ML-r²SCAN gives Zn4Y2S6O25 (P-3) a hole mass of 8.6 m_e.
ML-r²SCAN gives Ca(H2PO4)2 (Pccn) an estimated band gap of 6.48 eV.
ML-r²SCAN gives Co₀.₅₅Al₀.₂₂P₀.₂₃ glass (remark: a learned potential made the glass; the modulus is about 15% above a fully relaxed glass's) a Young's modulus of 176 GPa.
ML-r2SCAN with HSE06 band edges gives PtCoO₂ on GaAs (001) (remark: this method failed a lab check) an electron barrier of 0.75 eV.
ML-r2SCAN+rVV10 with HSE06 band edges gives CoSi₂ (111)/RbCl (100) (remark: this method failed a lab check) an electron barrier of 3.77 eV.
ML-HSE06 gives H on Se's site in Mg2TeSe (I-42d) (remark: further charges may be stable) a transition level above valence band (+1/0) of 1.76 eV.
ML-r2SCAN+rVV10 with HSE06 band edges predicts that S-site F in monoclinic Cu₃PSe₂S₂ (Pc) (remark: further charges may be stable) has a transition level above valence band (0/-1) of 0.65 eV.
ML-r2SCAN+rVV10 with HSE06 band edges gives Li on Mg's site in Cu2MgSiTe3S (Cm) (remark: further charges may be stable) a transition level above valence band (0/-1) of 0.06 eV.